Learned estimates of DFT results for real and hypothetical materials

When Ni4Ta2O9 [Pnna] is calculated with ML-r²SCAN+U, the modulus of rigidity (G) is 78 GPa. We ran ML-r²SCAN on amorphous W37Hf24Al23Si16 oxynitride with 37% N (remark: a learned potential made the glass) and found that its zero-frequency dielectric constant is 14. When amorphous S24Ge14Se62 is calculated with ML-r²SCAN+rVV10 (remark: a learned potential made the glass), the energy of formation ΔEf is 0.0 eV atom⁻¹. When the Ni_Ti defect in monoclinic Cu2TiSe3 [C2/m] (at the allowed chemical potentials that minimize its formation energy) is calculated with ML-r²SCAN with HSE06 band edges (remark: further charges may be stable), the defect formation energy at mid-gap is 0.8 eV. When orthorhombic YScGaSbO7 [Imma] is calculated with ML-r²SCAN, the estimated E_gap is 3.5 eV. We ran ML-r²SCAN+D3 on amorphous Ge24Sb15Se25Te36 (remark: a learned potential made the glass) and found that its estimated bandgap without tail states is 1.2 eV. When the (11-1) surface of C2H8Br2CuN4 [C2/c] (from the bulk band edges) is calculated with ML-r²SCAN+rVV10, the ionization potential is 6.1 eV. We ran ML-r²SCAN+rVV10 on a-Ge0.35Se0.25Sb0.21As0.19 (remark: a learned potential made the glass) and found that its material density is 5.2 g/cm³. We ran ML-r²SCAN+rVV10 with HSE06 band edges on P42/nmc HfO2(101) on F-43m BP(111)B, fit 2 and found that its valence band offset of HfO2 with respect to BP is -3.5 eV. When orthorhombic Hf3SiPo2 [Pmma] is calculated with ML-r²SCAN+D4, the formation energy is -0.7 eV atom⁻¹. We ran ML-HSE06 with spin–orbit coupling on the interface of In0.6875Ga0.3125As0.8125Sb0.1875 with InAs grown on InP(001) (remark: this method failed a lab check) and found that its conduction band offset of InAs with respect to In0.6875Ga0.3125As0.8125Sb0.1875 is -0.1 eV. When monoclinic Cu3GeO4 [C2/m] is calculated with ML-r²SCAN+U and HSE06, the εs is 10.